ML-r2SCAN gives Ca2MgAl3Sb4 [P-4m2] a width of hyperbolic range of 0.445 eV.
ML-r2SCAN predicts that MgAl6ZnAg2Pd2 [P4/mmm] has a width of hyperbolic range of 0.000 eV.
ML-r2SCAN predicts that Al3Zn4 [Immm] has a width of hyperbolic range of 0.000 eV.
ML-r2SCAN gives RhNi2Al [I-4m2] a width of hyperbolic range of 0.000 eV.